Estimated by a model fitted to DFT

estimated HSE06 gives a selenium–selenium defect pair (SeN–SeN) in beta-Si<sub>3</sub>N<sub>4</sub> (remark: shallow levels aren't counted) a transition level above valence band (+2/0) of 3.93 eV. estimated HSE06 gives a calcium–iodine defect pair (CaSi–IO) in low quartz (SiO<sub>2</sub>) (remark: shallow levels aren't counted) a transition level above valence band (+1/-1) of 3.05 eV.